BaLi2Si2O6 is described by an ML-estimated highest phonon frequency of 1080 cm⁻¹.

S3Te4 (space group R-3m, rhombohedral) is described by an ML-estimated highest phonon frequency of 304 cm⁻¹.

Er0.01Lu0.99VO4 is described by an ML-estimated highest phonon frequency of 1046 cm⁻¹.